Surrogate-model predictions

ML-HSE06 gives the K_i defect immediately neighbouring a vacancy on the O sublattice in θ-Al2O3 (remark: shallow levels aren't counted) a 0/-1 thermodynamic level (from VBM) of 6.53 eV. ML-HSE06 predicts that Br at a site normally held by N directly beside the Be_B substitutional defect in h-BN (P63/mmc) (remark: shallow levels aren't counted) has a transition level above valence band (+1/-1) of 4.42 eV. estimated HSE06 gives a vacancy of O next to interstitial Mn in wurtzite ZnO (remark: shallow levels aren't counted) a ε(+3/+2) − E_V of 0.76 eV. ML-predicted HSE06 predicts that Mo at a Ge site paired with a P_O substitution in rutile GeO2 (remark: shallow levels aren't counted) has a transition level for 0/-1 relative to the VBM of 3.51 eV.